Machine-learning estimates, not calculations

crystal, functional, remark, interfacial work of separation [J/m2]
TaN(11-20) [P-62m]/CuAl2(211), estimated r2SCAN+rVV10, -, 2.14
P6/mmm YCu5(11-21) on P6/mmm LaCu2(0001), estimated r2SCAN+rVV10, -, 2.93
VH2(111)/Au(111), estimated r2SCAN+rVV10, -, 2.23
HfGe2(021)/TiRu(111), estimated r2SCAN+rVV10, -, 4.32
P21/c Ba3As14(010) on Fm-3m KI(110), estimated r2SCAN+rVV10, -, 0.32
Rh(100)/TaNi3(010), estimated r2SCAN+rVV10, -, 5.21
Ti2AlN(10-10)/TaB(111), estimated r2SCAN+rVV10, -, 2.65
F-43m AlP(110) on P-3m1 CaMg2N2(0001), estimated r2SCAN+rVV10, -, 1.13
NbRh3(100)/ZrB2(11-20), estimated r2SCAN+rVV10, -, 4.81
HfMo2(111)/rhombohedral MoS2(0001), estimated r2SCAN+rVV10, this method failed a lab check: work of separation, 2.38
Fm-3m Rh2P(100) on Pnma NiGe(011), estimated r2SCAN+rVV10, -, 3.98
F-43m GaSb(100) on Pm-3m CsAu(110), estimated r2SCAN+rVV10, -, 0.69
NiAl(110)/Hf-terminated SrHfO3(010) stack, estimated r2SCAN+rVV10, this method failed a lab check: a work of adhesion's change between two substrates, 1.3
fcc Co(100)/RbCaF3(110), estimated r2SCAN+rVV10, this method failed a lab check: work of separation, 0.58
TiRe(100)/Cu3Au(100), estimated r2SCAN+rVV10, -, 4.24
Fm-3m Pt(100) on Pm-3n Mo3Ga(100), estimated r2SCAN+rVV10, -, 5.67
AuSn(10-10)/Tl(0001), estimated r2SCAN+rVV10, -, 1.04
Mg2SiO4(100)/tetragonal HfO2(001), estimated r2SCAN+rVV10, -, 1.2
hexagonal C(0001)/ScSe(100), estimated r2SCAN+rVV10, -, 0.31
As(0001)/NaF(100), estimated r2SCAN+rVV10, this method failed a lab check: work of separation, 0.24
InGaAs2(100) [zincblende (110)]/Cu2SiS3(010), estimated r2SCAN+rVV10, -, 0.48
V3Sb(100)/Hf3Te2(001), estimated r2SCAN+rVV10, -, 1.21
cubic ZnS(100)/Si(100), estimated r2SCAN+rVV10, -, 1.64
Li3TaO4(001)/ZnGa2O4(100), estimated r2SCAN+rVV10, -, 1.62
Bi(01-12)/Li3Sb(100), estimated r2SCAN+rVV10, this method failed a lab check: work of separation, 0.77
Ru(0001)/BeS(111)B, estimated r2SCAN+rVV10, this method failed a lab check: work of separation, 1.45
LaSb(100)/CdCN2(01-12), estimated r2SCAN+rVV10, this method failed a lab check: work of separation, 0.77
NaTmS2(10-14)/Sr3Ti2O7(001), estimated r2SCAN+rVV10, -, 1.29
TiIr3(100)/CuGaS2(110), estimated r2SCAN+rVV10, this method failed a lab check: work of separation, 2.6
Cmc21 Si2N2O(100) on Cmc21 Zn2PN3(100), estimated r2SCAN+rVV10, -, 1.17
TaSi2(0001)/V(110), estimated r2SCAN+rVV10, -, 5.46
NdPt2(111)/PbTe(100), estimated r2SCAN+rVV10, this method failed a lab check: work of separation, 1.73